ML-r²SCAN+rVV10 predicts that amorphous Ge17Se67S16 (remark: a learned potential made the glass) has a Young modulus of 11.9 GPa.
ML-r²SCAN on a learned potential's paths predicts that Si vacancy hopping in monoclinic Ni12SiB3 [#6] (path: the easiest) has a migration barrier of 1.55 eV.
ML-r²SCAN predicts that orthorhombic LuTiO2N [#24] has an electronic part of the relative permittivity (ε_el) of 6.86.
an ML model of the study of a defect (r²SCAN, against HSE06's band edges) predicts that a Ge interstitial (Ge_i) in monoclinic Bi2O2(SO4) [#15] (remark: further charges may be stable) has a defect formation enthalpy at mid-gap E_F under the growth conditions most favourable to the defect of 3.50 eV.
ML-r²SCAN+rVV10 with HSE06 band edges gives cubic RbCaF3 (100) covered by tetragonal CuAu (001) (remark: this method failed a lab check) a Φ_Bn of 2.59 eV.
ML-r²SCAN gives monoclinic Mg14Zr4Mn3Cu21 [#8] a G-modulus of 42.1 GPa.
ML-r²SCAN+rVV10 predicts that tetragonal Zn4MnS5 [#85] has a hole effective mass of 1.78 m_e.
ML-r²SCAN gives a pair of Cu_Ca and Ca_Cu antisite defects in orthorhombic Ca3Ir4Cu [#47] (charge: 0) a formation energy of a close antisite pair of 1.67 eV.
ML-r²SCAN predicts that Cu at infinite dilution in body-centered tetragonal indium metal has a heat of solution with respect to the pure elemental solute of 0.77 eV.
ML-r²SCAN predicts that amorphous ZrO2 covered by AlPd, interfacial oxygen 4.5 nm⁻² (remark: a learned potential made the glass; this method failed a lab check) has an effective work function of the metal on the dielectric of 4.03 eV.
ML-r²SCAN+rVV10 gives Na2ReF7 [C2/c] a formation energy per atom of -2.71 eV atom⁻¹.
ML-r²SCAN gives monoclinic Ba7InAu4 [#8] a Drude plasma frequency of 1.66 eV.
ML-PBEsol+U predicts that triclinic NiMo8WO25 [#2] has an ε_s of 18.3.
ML-r²SCAN+rVV10 predicts that amorphous Hf60Ta19Al11Cu10 oxide (remark: a learned potential made the glass) has a formation energy of -3.38 eV atom⁻¹.
ML-r²SCAN+U gives triclinic HfFeSb2O6 [#1] a formation energy per atom of -2.13 eV atom⁻¹.
ML-DD-RSH-CAM gives Te on the Al site (TeAl) in monoclinic Al2Te3 (dialuminum tritelluride) [#9] (remark: further charges may be stable) a (0/−1) acceptor level above the valence band of 0.68 eV.
ML-r²SCAN predicts that SrMoS4 [I41/amd] (at 300 K) has a lattice thermal conductivity without isotope scattering of 1.96 W m-1 K-1.
ML-r²SCAN predicts that hexagonal LiMgAsO4 [#173] (remark: without LO-TO splitting) has a highest phonon wavenumber at q = 0 (without LO–TO splitting) of 912 cm^-1.
ML-r²SCAN predicts that rhombohedral Tl3Ag3WO6 [#148] has an effective mass of electrons of 0.77 m_e.
ML-r²SCAN gives rhombohedral BaHf4N5 [#166] an estimated bandgap energy of 0.00 eV.
ML-r²SCAN with HSE06's shift gives amorphous Si42Pb26Al17B15 oxide (remark: a learned potential made the glass; this method failed a lab check) an estimated optical gap E_opt from Tauc extrapolation of 4.58 eV.
ML-r²SCAN gives tetragonal Sr3CdON2 [#123] an estimated bandgap energy of 0.42 eV.
an ML model of a learned potential predicts that amorphous Sb40Ta39Al21 oxynitride with 7% N has a ρ of 5.52 g/cm3.
ML-r²SCAN+rVV10 gives rhombohedral MgRu2(BF4)2F6 [#146] a G-modulus of 19.6 GPa.